Task: estimate the ML-r2SCAN meta-GGA result for the (310) surface of Li4Cu2AlSn2TiS10 (space group P2221).
Answer: valence band maximum below the vacuum level 5.04 eV

Q: What does ML-r2SCAN with HSE06's shift give for amorphous Ga35Zr42Te23 (remark: a learned potential made the glass; this method failed a lab check)?
A: The estimated E$_{Tauc}$ is 2.12 eV.

Task: estimate the ML-DFT (PBEsol) result for the (10-14) surface of Hf4C3S (space group R-3m).
Answer: work function φ 3.35 eV

Q: What does ML-r2SCAN+rVV10 give for rhombohedral LiZr$_{2}$RhIrCuSn$_{2}$ (space group R3m) (temperature: 300)?
A: The direction-averaged phonon thermal conductivity of the isotopically pure crystal at 300 K from the Boltzmann transport equation with r2SCAN is 1.07 W/mK.